Estimated by a model fitted to DFT

Crystal	Space group	Case	Functional	Remark	Result
3C-SiC	F-43m	empty Si lattice site adjacent to the Cr_C substitutional defect	surrogate HSE06	-	charge-neutral pair binding energy 5.1 eV
alpha-quartz SiO2	#154	pair made of Zr on the Si site and an interstitial vanadium atom	ML-estimated HSE06	-	Eb ((Zr_Si–vanadium_i)^2+ from Zr_Si^0 + vanadium_i^2+, positive = bound) 0.3 eV
zinc-blende GaAs	-	complex of a N_As substitution and scandium in place of one gallium atom	surrogate HSE06	-	binding energy (Fermi level at mid-gap) 0.54 eV
polar orthorhombic HfO2	-	interstitial H paired with a single C atom replacing Hf at nearest-neighbour distance	surrogate HSE06	shallow levels aren't counted	+3/+2 charge-state transition energy above the VBM 0.6 eV
β-Si3N4	-	Fe_Si-Be_i complex	ML-estimated HSE06	-	complex binding energy with E_F at mid-gap 2.47 eV
2H-AlN	-	nearest-neighbour configuration of one Li atom in an interstitial position and the As_Al substitutional defect	ML-HSE06	-	energy lowering upon pairing, As_Al(0) + Li_i(+1) → As_Al–Li_i(+1) 0.47 eV
c-BN	-	P_N-Si_N complex	ML-HSE06	shallow levels aren't counted	thermodynamic charge transition level (0/-1) from the valence band 2.61 eV
wurtzite GaN	-	Cr_i interstitial beside sulfur replacing a nitrogen atom	ML-predicted HSE06	shallow levels aren't counted	ε(+3/+2) referenced to the valence band edge 1.09 eV
baddeleyite (ZrO2)	-	1NN complex of Cr at an interstitial site with substitutional In on the Zr site	surrogate HSE06	shallow levels aren't counted	transition level for -1/-2 relative to the VBM 4.89 eV
hexagonal La2O3	-	nearest-neighbour pair of the Zr-on-La substitution and a single N interstitial	ML-predicted HSE06	-	stabilization energy of the pair in Zr_La(+1) + N_i(+1) → Zr_La–N_i(+2) 0.5 eV
romarchite (SnO)	-	Y_Sn substitutional defect in the first coordination shell of one Mn atom in place of a host Sn atom	ML-estimated HSE06	-	binding energy (positive if they attract) (Fermi level at mid-gap) 0.23 eV
GeO2	-	diffusing La interstitials in charge state +3, rutile	ML-predicted r2SCAN	-	migration barrier 1.83 eV
rock-salt MgO	-	complex of a Fe interstitial and a Mn interstitial	ML-predicted HSE06	-	complex binding energy for total charge +3 -0.41 eV
theta-Al2O3	C2/m	substitutional Mo on the Al site adjacent to Re at a site normally held by Al	ML-estimated HSE06	-	binding energy of the complex formed via Mo_Al(+1) + Re_Al(+2) → Mo_Al–Re_Al(+3) -1.01 eV
rutile SnO2	P42/mnm	W on Sn's site next to interstitial vanadium (V, which isn't a vacancy)	ML-HSE06	-	E_bind (W_Sn^0 + vanadium_i^0 ⇌ (W_Sn-vanadium_i)^0, isolated defects minus complex) 0.99 eV
β-Ga2O3	-	substitutional Ge on the Ga site immediately neighbouring the C-on-O substitution	estimated HSE06	-	binding energy (positive if they attract) (C_O(-2) + Ge_Ga(+1) → C_O–Ge_Ga(-1)) 1.61 eV